{"compound": "SrI3", "space_group": "Aea2", "system": "H interstitial", "method": "ML-r2SCAN+rVV10 with HSE06 band edges", "remark": "further charges may be stable", "(0/-) acceptor level above the valence band [eV]": 1.20}
{"compound": "Bi(01-12)–1L ZrS3 interface", "method": "ML-r2SCAN+rVV10 with HSE06 band edges", "remark": "this method failed a lab check", "Schottky barrier Φn [eV]": 0.11}
{"compound": "Y2Mg3Ga2", "space_group": "C2/m", "method": "ML-r²SCAN", "modulus of rigidity [GPa]": 35.0}
{"compound": "Y8Sc12Te5Se10S15", "space_group": "C2/m", "system": "Sc migration by the interstitial mechanism, charge: 2, path: the easiest", "method": "ML-HSE06 on a learned potential's paths", "E_mig [eV]": 1.89}
{"compound": "K3C6O2N8H", "space_group": "C2/c", "method": "ML-HSE06", "predicted energy band gap [eV]": 4.43}
{"compound": "(140) Y2Pd8B surface", "space_group": "Amm2", "method": "ML-r²SCAN", "E_surf [J/m2]": 1.55}
{"compound": "Ta2Se–1L PdSe2 interface", "method": "ML-r2SCAN+rVV10", "ideal work of separation (unrelaxed) [J/m2]": 0.37}
{"compound": "Tl3Fe2O5(OH)5", "space_group": "Pmn21", "method": "ML-HSE06", "predicted energy band gap [eV]": 1.83}
{"compound": "junction between β-AlGaO3 and β-Ga2O3 on β-Al0.5Ga1.5O3(010)", "method": "an ML model of a dielectric-dependent hybrid+SOC", "remark": "this method failed a lab check", "valence band offset of β-AlGaO3 with respect to β-Ga2O3 [eV]": 0.00}
{"compound": "glassy 58Ga2O3·42Sc2O3", "method": "ML-r2SCAN+rVV10", "remark": "a learned potential made the glass", "formation energy per atom (E_form) [eV atom⁻¹]": -2.75}
{"compound": "crystalline Au3Ta on amorphous ZrO2", "method": "ML-r²SCAN", "remark": "a learned potential made the glass; this method failed a lab check", "effective work function (EWF) [eV]": 4.24}
{"compound": "Sr3Pa2O8", "space_group": "I41/a", "method": "ML-HSE06", "ΔEf [eV atom⁻¹]": -3.47}
{"compound": "CaPdAuSn", "space_group": "F-43m", "method": "ML-r²SCAN", "bulk modulus B0 [GPa]": 85}
{"compound": "Sn2GeF6", "space_group": "Pm-3m", "method": "ML-r2SCAN+D4", "ΔEf [eV atom⁻¹]": -2.16}
{"compound": "PdZn15P32", "space_group": "P1", "method": "ML-r²SCAN", "mh [mₑ]": 0.89}
{"compound": "glassy Ge9Si21Te70", "method": "ML-r2SCAN with HSE06's shift", "remark": "a learned potential made the glass; this method failed a lab check", "predicted Tauc gap energy ET [eV]": 0.83}